Machine-learning estimates for materials that may not exist (not calculations)

With an ML model of the study of a defect (r2SCAN+rVV10, against HSE06's band edges), we obtain for Naᵢ in Ga₄Sb₃As (P4̄3m) (remark: further charges may be stable) a defect's formation energy in mid-gap, under the growth that favours it of 0.74 eV. With ML-r2SCAN with HSE06 band edges, we obtain for Dy on Hf's site in HfTiO4 (I41/a) (in the growth that favours it most) (remark: further charges may be stable) a formation energy with Fermi level in mid gap of 0.03 eV. Calculations on K_{Ba} in barium digermanate (BaGe₂O₅) (C2/c) (in the growth limit that most favours this defect) with ML-r2SCAN with HSE06 band edges (remark: further charges may be stable) yield a formation energy with Fermi level in mid gap of 0.59 eV. Calculations on Mg_{In} in Zn₃In₂Se₆ (R3) (in the growth limit that most favours this defect) with ML-r2SCAN+rVV10 with HSE06 band edges (remark: further charges may be stable) yield a formation energy with Fermi level in mid gap of 0.42 eV. Calculations on Vac_{Rh} in RbNa₂RhH₆ (P3̄m1) (in the growth limit that most favours this defect) with ML-r2SCAN with HSE06 band edges (remark: further charges may be stable) yield a formation energy with Fermi level in mid gap of 2.29 eV. With an ML model of the study of a defect (r2SCAN, against HSE06's band edges), we obtain for Oᵢ in Li₂Ca₃Ta₄O₁₄ (R3̄) (remark: further charges may be stable) a defect's formation energy in mid-gap, under the growth that favours it of 1.68 eV. Calculations on Mg_{Dy} in KDyS₂ (R3̄m) (in the growth limit that most favours this defect) with ML-r2SCAN+rVV10 with HSE06 band edges (remark: further charges may be stable) yield a formation energy with Fermi level in mid gap of 0.14 eV. With ML-r2SCAN with HSE06 band edges, we obtain for O_{N} in Ga₇BN₈ (Cm) (in the growth limit that most favours this defect) (remark: further charges may be stable) a formation energy with Fermi level in mid gap of -0.21 eV. Calculations on Mgᵢ in Bi₃SbTe₆ (P2₁/m) with an ML model of the study of a defect (r2SCAN+rVV10, against HSE06's band edges) (remark: further charges may be stable) yield a defect's formation energy in mid-gap, under the growth that favours it of 0.71 eV. Calculations on P vacancy in Mg3Ga2P4 (C2/c) (in the growth that favours it most) with ML-r2SCAN with HSE06 band edges (remark: further charges may be stable) yield a formation energy with Fermi level in mid gap of 2.04 eV. Calculations on Sᵢ in rocksaline MgWN₂ with an ML model of the study of a defect (r2SCAN, against HSE06's band edges, with one trapped carrier's self-interaction removed) (remark: further charges may be stable) yield a defect's formation energy in mid-gap, under the growth that favours it of 7.88 eV. Calculations on Li on Be's site in Cd7BeTe8 (F-43m) with an ML model of the study of a defect (r2SCAN+rVV10, against HSE06's band edges) (remark: further charges may be stable) yield a defect's formation energy in mid-gap, under the growth that favours it of -0.13 eV. With ML-r2SCAN with HSE06 band edges, we obtain for Au vacancy in CaAu2SiTe4 (I222) (in the growth that favours it most) (remark: further charges may be stable) a formation energy with Fermi level in mid gap of 0.05 eV. With ML-r2SCAN with HSE06 band edges, we obtain for Al on Ti's site in Ca2Ti3O8 (C2/m) (in the growth that favours it most) (remark: further charges may be stable) a formation energy with Fermi level in mid gap of 0.60 eV. With an ML model of the study of a defect (r2SCAN+rVV10, against HSE06's band edges), we obtain for Mgᵢ in MoSeCl (P1̄) (remark: further charges may be stable) a defect's formation energy in mid-gap, under the growth that favours it of 2.84 eV. With ML-r2SCAN with HSE06 band edges, we obtain for interstitial H in SrWON2 (P1) (in the growth that favours it most) (remark: further charges may be stable) a formation energy with Fermi level in mid gap of 0.37 eV. Calculations on C on P's site in GaAlP2 (Pna21) with an ML model of the study of a defect (r2SCAN, against HSE06's band edges) (remark: further charges may be stable) yield a defect's formation energy in mid-gap, under the growth that favours it of 1.17 eV. Calculations on Tl on Zn's site in Zn3TeS2 (Cc) with an ML model of the study of a defect (r2SCAN, against HSE06's band edges) (remark: further charges may be stable) yield a defect's formation energy in mid-gap, under the growth that favours it of 1.06 eV. With ML-r2SCAN with HSE06 band edges, we obtain for Al_{Mg} in MgAl₂GeN₄ (I4̄2m) (in the growth limit that most favours this defect) (remark: further charges may be stable) a formation energy with Fermi level in mid gap of -0.16 eV. With ML-r2SCAN+rVV10 with HSE06 band edges, we obtain for Se vacancy in NbSeCl3 (P2/c) (in the growth that favours it most) (remark: further charges may be stable) a formation energy with Fermi level in mid gap of 0.41 eV. Calculations on Er on Li's site in Li2Ti6O13 (C2/m) (in the growth that favours it most) with ML-r2SCAN with HSE06 band edges (remark: further charges may be stable) yield a formation energy with Fermi level in mid gap of -1.85 eV. With ML-r2SCAN+rVV10 with HSE06 band edges, we obtain for Cl_{Se} in zirconium triselenide (ZrSe₃) (P2₁/c) (in the growth limit that most favours this defect) (remark: further charges may be stable) a formation energy with Fermi level in mid gap of 0.57 eV. With ML-r2SCAN with HSE06 band edges, we obtain for Va_{O} in SbO(VO₄) (P2₁2₁2₁) (in the growth limit that most favours this defect) (remark: further charges may be stable) a formation energy with Fermi level in mid gap of 0.46 eV. With ML-r2SCAN with HSE06 band edges, we obtain for Nb on Cu's site in Cu3NbSe4 (P-43m) (in the growth that favours it most) (remark: further charges may be stable) a formation energy with Fermi level in mid gap of 2.75 eV. Calculations on O_{Cl} in HoLa₂O₄Cl (P4/mmm) (in the growth limit that most favours this defect) with ML-r2SCAN with HSE06 band edges (remark: further charges may be stable) yield a formation energy with Fermi level in mid gap of 0.71 eV. With ML-r2SCAN+rVV10 with HSE06 band edges, we obtain for Zn_{Mg} in Mg₃HgSe₄ (P4̄3m) (in the growth limit that most favours this defect) (remark: further charges may be stable) a formation energy with Fermi level in mid gap of 0.03 eV. Calculations on Vac_{Hg} in HgSe₂ (Pa3̄) (in the growth limit that most favours this defect) with ML-r2SCAN+rVV10 with HSE06 band edges (remark: further charges may be stable) yield a formation energy with Fermi level in mid gap of -0.06 eV. With ML-r2SCAN+rVV10 with HSE06 band edges, we obtain for Hᵢ in molybdenum ditelluride (MoTe₂) (P6̄m2) (in the growth limit that most favours this defect) (remark: further charges may be stable) a formation energy with Fermi level in mid gap of 1.16 eV. Calculations on Ga_{Al} in Y₄Al₄O₁₁ (P1) with an ML model of the study of a defect (r2SCAN, against HSE06's band edges) (remark: further charges may be stable) yield a defect's formation energy in mid-gap, under the growth that favours it of 0.51 eV. Calculations on I on O's site in Nd2Hf2O7 (Fd-3m) (in the growth that favours it most) with ML-r2SCAN with HSE06 band edges (remark: further charges may be stable) yield a formation energy with Fermi level in mid gap of 2.44 eV. With an ML model of the study of a defect (r2SCAN+rVV10, against HSE06's band edges, with one trapped carrier's self-interaction removed), we obtain for Naᵢ in Ba₆CaMg₂SnTe₁₀ (P2₁/c) (remark: further charges may be stable) a defect's formation energy in mid-gap, under the growth that favours it of 0.77 eV. Calculations on Oᵢ in Al₄SnO₇ (Pc) (in the growth limit that most favours this defect) with ML-r2SCAN+rVV10 with HSE06 band edges (remark: further charges may be stable) yield a formation energy with Fermi level in mid gap of 2.68 eV.